A fitted model's guesses for possibly hypothetical materials.

ML-DFT (r2SCAN) run on B3Ti (R-3m, rhombohedral) finished: energy of the lowest-lying plasmon = 20.9 eV
ML-DFT (r2SCAN) run on AlP2Zr4 (I4/mcm, tetragonal) finished: energy of the lowest-lying plasmon = 17.9 eV